Estimates for ideal, clean interfaces

[ML-predicted r2SCAN+rVV10] film of hexagonal NbGe2(10-10) on cubic BaNbO3(100): work of separation = 2.1 J/m²
[ML-predicted r2SCAN+rVV10] RuAl(110) on SrVO3(110) (cubic perovskite structure) (remark: this method has passed no lab check, and failed one on pairs that react): work of separation = 1.8 J/m²
[ML-predicted r2SCAN+rVV10] film of tetragonal TaP(001) on rhombohedral Ni3S2(01-12): work of separation = 4.4 J/m²
[ML-predicted r2SCAN+rVV10] film of orthorhombic Zr2Se(100) on hexagonal ScB2(11-20): work of separation = 2.42 J/m²
[ML-predicted r2SCAN+rVV10] film of hexagonal MnSb(10-10) on cubic Ta3Al2C(110): work of separation = 2.51 J/m²
[ML-predicted r2SCAN+rVV10] film of orthorhombic Pd2B(101) on orthorhombic RuP2(010) (remark: this method failed a lab check: work of separation): work of separation = 2.52 J/m²
[ML-predicted r2SCAN+rVV10] film of cubic CoCr2O4(100) on orthorhombic PbZrO3(001): work of separation = 2.04 J/m²
[ML-predicted r2SCAN+rVV10] film of tetragonal Ni2B(211) on tetragonal CoPt(100): work of separation = 4.2 J/m²